Approximate values: calculated results with some random noise added.

Question: For the C_Si–B_Si center in β-N₄Si₃ (P6₃/m, No. 176), what is the binding energy (positive if they attract) (between neutral defects) in approximate DFT-HSE06? Answer: about 0.31 eV.
Approximate DFT-HSE06 predicts the binding energy (positive if they attract) (between neutral defects) for B on Ga's site next to Zn on Ga's site in wurtzite GaN (P63mc) to be about 0.32 eV.
Our approximate DFT-HSE06 estimate of the binding energy (positive if they attract) (between neutral defects) for the V_N–Ti_Si center in beta-N₄Si₃ (P6₃/m, No. 176) is 1.9 eV.
Approximate DFT-HSE06 predicts the binding energy (positive if they attract) (between neutral defects) for the Sc_Hf–La_Zr center in monoclinic HfO₄Zr (Pc, No. 7, atomically ordered alloy) to be 0.84 eV.
Turning to the Ti_Ga–F_O center in monoclinic Ga₂O₃, the approximate DFT-HSE06 binding energy (positive if they attract) (between neutral defects) amounts to about -0.14 eV.
